Estimated by a model fitted to DFT

- 4H-SiC, single Al atom replacing C paired with a single Be interstitial at nearest-neighbour distance: ML-estimated HSE06 (remark: shallow levels aren't counted) transition level above valence band (+1/-1) 2.77 eV
- polar orthorhombic HfO2, substitutional P on the O site with F occupying one O site as its nearest neighbour: ML-estimated HSE06 (remark: shallow levels aren't counted) transition level above valence band (+4/+2) 2.2 eV
- crystalline InGaZnO4, with Ga and Zn ordered in rows, complex of Hf on the Zn sublattice and a vacancy left by a missing Ga atom at nearest-neighbour separation: surrogate HSE06 (remark: shallow levels aren't counted) ε(0/-1) referenced to the valence band edge 1.16 eV
- sapphire (Al2O3), Be at a site normally held by Al and Cu at a site normally held by Al side by side: ML-HSE06 (remark: shallow levels aren't counted) 0/-1 charge-state transition energy above the VBM 1.36 eV
- diamond cubic Si, single P atom replacing Si as a nearest neighbour of the Cu interstitial: ML-HSE06 (remark: shallow levels aren't counted) transition level above valence band (+2/+1) 0.53 eV
- wurtzite AlN [P63mc], arsenic substituting for nitrogen next to a cobalt atom at an interstitial site: ML-predicted HSE06 (remark: shallow levels aren't counted) transition level above valence band (+3/+2) 0.73 eV
- m-ZrO2, B substituting for Zr next to a single Hf atom replacing Zr: surrogate HSE06 (remark: shallow levels aren't counted) +2/+1 thermodynamic level (from VBM) 0.45 eV
- hexagonal GaN, Ga interstitial in the first coordination shell of the Re-on-Ga substitution: ML-HSE06 (remark: shallow levels aren't counted) energy of the 0/-1 transition above the valence band top 3.09 eV
- β-Si3N4, first-neighbour pair formed by an interstitial Cr atom and one Al atom in place of a host Si atom: estimated HSE06 (remark: shallow levels aren't counted) (+1/0) level measured from the valence band maximum 2.16 eV